Estimated by a model fitted to DFT

At the surrogate r²SCAN+rVV10 level, Y3Ge5(001)/LaSeF(10-10) (remark: this method failed a lab check: work of separation) shows a work of separation (WoS) of 0.97 J/m2.